Estimates, from a fitted model

Each compound, then its ML-estimated band gap energy [eV]
CaGeN2 | 3.71
Cu2CdGeS0.54Se3.46 | 1.39
InAlSb2 | 1.09
Ge0.98Te0.02I2 | 2.21
Ag3Nb9(SO8)4 | 2.79
K5HfAs3 (P21/c, no. 14) | 1.06
SiGeS3 | 2.71
Y1.99Pr0.01O2S | 4.72
V0.95Nb0.05S3 (P21/m) | 0.92
LaW0.86Mo0.14N3 (R3c) | 1.24
SrLiBiSe3 | 1.04
Mo0.976Ta0.024S2 | 1.84
Pb0.94Ba0.06ErCuS3 | 1.79
K0.8Na0.2F | 10.34
PdSiF6 (R-3, no. 148) | 3.63
Sr2TeO5 | 4.03
AlBa3ClO0.2S3.8 | 4.03
Zn2(SbO3)(OH) | 3.29
Ca3Fe8Te3Br2O20 | 2.06
InVH4O6 | 3.40
KSn2As3 (C2/c, no. 15) | 0.74
Ag7AsS5.3O0.7 | 1.08
Ba4Zn2O7 | 3.82
Eu0.01Pr1.99O3 | 4.01